amorphous Y0.7Al0.3O1.5 on Ge by ML-r²SCAN with hybrid band edges (remark: a learned potential made the glass; this method failed a lab check) -> electron barrier from the semiconductor into the insulator 2.72 eV
a-Ta$_{0.6}$La$_{0.4}$O$_{2.1}$ in contact with single-layer WS$_2$ by ML-r²SCAN with hybrid band edges (remark: a learned potential made the glass; this method failed a lab check) -> electron barrier from the semiconductor into the insulator 1.88 eV
a-BYO$_3$ in contact with GaN by ML-r²SCAN with hybrid band edges (remark: a learned potential made the glass; this method failed a lab check) -> electron barrier from the semiconductor into the insulator 2.71 eV
amorphous MgZrO3 on monolayer WS2 by ML-r²SCAN with hybrid band edges (remark: a learned potential made the glass; this method failed a lab check) -> electron barrier from the semiconductor into the insulator 2.41 eV
a-P$_{0.8}$Y$_{0.2}$O$_{2.3}$ in contact with Ge by ML-r²SCAN with hybrid band edges (remark: a learned potential made the glass; this method failed a lab check) -> electron barrier from the semiconductor into the insulator 4.68 eV
a-Nb$_{0.9}$Hf$_{0.1}$O$_{2.45}$ in contact with InGaAs$_2$ by ML-r²SCAN with hybrid band edges, after melting in r²SCAN (remark: this method failed a lab check) -> electron barrier from the semiconductor into the insulator 1.48 eV
a-Tb$_2$O$_3$ in contact with single-layer WSe$_2$ by ML-r²SCAN with hybrid band edges (remark: a learned potential made the glass; this method failed a lab check; 4f levels left out) -> electron barrier from the semiconductor into the insulator 2.51 eV
a-Ta$_{0.9}$Y$_{0.1}$O$_{2.4}$ in contact with Ge by ML-r²SCAN with hybrid band edges (remark: a learned potential made the glass; this method failed a lab check) -> electron barrier from the semiconductor into the insulator 1.70 eV